# Estimates from a network trained on simulations for real and hypothetical materials

When La3CrS3 (#161) is calculated with ML-HSE06, the estimated electronic band gap is 0.00 eV.

We ran ML-DD-RSH-CAM on substitutional Co on the Ga site in Al3GaAs4 (#215) (remark: further charges may be stable) and found that its (0/−1) acceptor level above the valence band is 0.23 eV.

We ran ML-r2SCAN+rVV10 on glassy Sb0.09Se0.91 (remark: a learned potential made the glass) and found that its E_form is 0.05 eV/atom.

When N as a dilute alloying solute in Li (elemental lithium) (#229) is calculated with ML-r2SCAN, the enthalpy of dissolution of the solute from its elemental form is -1.09 eV.